Surrogate-model predictions for possibly hypothetical materials.

Q: What does ML-r²SCAN+U give for MnNpO4 (Cmmm, No. 65)?
A: The formation energy is -2.7 eV per atom.